Calculated results with some random noise added

baddeleyite-type hafnium dioxide, Mg–Mg complex (Mg_Hf–Mg_Hf)
functional: approximate HSE06
remark: Mg_Hf–Mg_Hf(-4) may not be converged
association energy (positive means attraction) for (Mg_Hf-Mg_Hf)[4-] from Mg_Hf[2-] + Mg_Hf[2-]: -0.65 eV

α-quartz SiO2 (space group P3221), C on Si's site next to interstitial O
functional: approximate HSE06
association energy (positive means attraction) for (C_Si-Oᵢ)[1+] from C_Si[0] + Oᵢ[1+]: 1.62 eV

zinc-blende gallium monoarsenide, Ga–Li complex (Ga_As–Liᵢ)
functional: approximate HSE06
association energy (positive means attraction) for (Ga_As-Liᵢ)[0] from Ga_As[1-] + Liᵢ[1+]: 0.27 eV

diamond (carbon), vacancy–H complex (V_C–Hᵢ)
functional: approximate HSE06
association energy (positive means attraction) for neutral defects: 5.68 eV